Estimates from a network trained on simulations for real and hypothetical materials (not simulated directly)

## Cd2 O1 S1 (space group I-42d, tetragonal), In substituting for Cd (In_Cd), defect formation energy minimized over growth conditions
ML-r2SCAN with HSE06 band edges results
remark: further charges may be stable
midgap formation energy: -0.58 eV

## Ag3 As1 O4 (space group R3c, rhombohedral), F interstitial (F_i)
an ML model of the study of a defect (r2SCAN, against HSE06's band edges) results
remark: further charges may be stable
ΔH_f of the defect at E_F = E_VBM + E_g/2 in its most favorable growth limit: 1.11 eV

## Bi6 O18 Te1 Ti3 (space group P1, triclinic), Pb substituting for Bi (Pb_Bi), defect formation energy minimized over growth conditions
ML-r2SCAN with HSE06 band edges results
remark: further charges may be stable
midgap formation energy: 0.34 eV

## Cu1 O2 Sc1 (space group P6_3/mmc, hexagonal), vanadium substituting for Cu, defect formation energy minimized over growth conditions
ML-r2SCAN with HSE06 band edges results
remark: further charges may be stable
midgap formation energy: 4.39 eV

## Mg1 O3 Se1 (space group Pnma, orthorhombic), Fe substituting for Mg (Fe_Mg), defect formation energy minimized over growth conditions
ML-r2SCAN with HSE06 band edges results
remark: further charges may be stable
midgap formation energy: 1.01 eV

## H6 Li4 Os1 (space group R-3c, rhombohedral), Mg substituting for Li (Mg_Li), defect formation energy minimized over growth conditions
ML-r2SCAN with HSE06 band edges results
remark: further charges may be stable
midgap formation energy: 0.33 eV

## Cd1 F6 Ga1 Tl1 (space group Imma, orthorhombic), missing Cd atom (v_Cd), defect formation energy minimized over growth conditions
ML-r2SCAN with HSE06 band edges results
remark: further charges may be stable
midgap formation energy: 0.44 eV

## S2 Si1 (space group P-3m1, trigonal), Ni substituting for Si (Ni_Si)
an ML model of the study of a defect (r2SCAN+rVV10, against HSE06's band edges) results
remark: further charges may be stable
ΔH_f of the defect at E_F = E_VBM + E_g/2 in its most favorable growth limit: 0.74 eV

## K5 O6 Re1 (space group C2/m, monoclinic), K self-interstitial (K_i), defect formation energy minimized over growth conditions
ML-r2SCAN with HSE06 band edges results
remark: further charges may be stable
midgap formation energy: 0.39 eV

## Ga3AlAs4 (space group P-43m), Mo on Al's site, in the growth that favours it most
ML-r2SCAN+rVV10 with HSE06 band edges results
remark: further charges may be stable
midgap formation energy: 2.14 eV

## Al2 As4 Sr3 (space group C2/c, monoclinic), Cd substituting for Al (Cd_Al), defect formation energy minimized over growth conditions
ML-r2SCAN+rVV10 with HSE06 band edges results
remark: further charges may be stable
midgap formation energy: -0.04 eV

## Ag1 Cd2 In1 S4 (space group I-42m, tetragonal), Ba substituting for Ag (Ba_Ag), defect formation energy minimized over growth conditions
ML-r2SCAN+rVV10 with HSE06 band edges results
remark: further charges may be stable
midgap formation energy: 1.27 eV